Surrogate-model predictions

{"formula": "Ca (111) in contact with MnP-type NiGe (011)", "xc": "ML-r2SCAN+rVV10", "remark": "this method has passed no lab check, and failed one on pairs that react", "separation work [J m-2]": 2.4}
{"formula": "tetragonal AgAlSe2 (110) deposited on trigonal MgAl2C2 (10-11)", "xc": "ML-r2SCAN+rVV10", "ideal work of separation (W_sep) [J m-2]": 0.7}
{"formula": "Fm-3m ZrN(100) on P4/nmm ZrS(001)", "xc": "ML-r2SCAN+rVV10", "ideal work of separation (W_sep) [J m-2]": 1.2}
{"formula": "tetragonal Ti5Si4 (101) deposited on cubic V3Ge (100)", "xc": "ML-r2SCAN+rVV10", "ideal work of separation (W_sep) [J m-2]": 3.9}
{"formula": "tetragonal Tb2O2Te (103) deposited on cubic RbAu (110)", "xc": "ML-r2SCAN+rVV10", "ideal work of separation (W_sep) [J m-2]": 0.6}
{"formula": "tetragonal Sn (110) deposited on hexagonal TiB2 (10-11)", "xc": "ML-r2SCAN+rVV10", "ideal work of separation (W_sep) [J m-2]": 2}
{"formula": "delafossite PtCoO2 (11-20) deposited on chalcopyrite CuBS2 (103)", "xc": "ML-r2SCAN+rVV10", "remark": "this method failed a lab check: work of separation", "ideal work of separation (W_sep) [J m-2]": 1.3}
{"formula": "hexagonal Ru7B3 (10-10) deposited on rhombohedral RbDyO2 (10-14)", "xc": "ML-r2SCAN+rVV10", "remark": "this method failed a lab check: work of separation", "ideal work of separation (W_sep) [J m-2]": 1.7}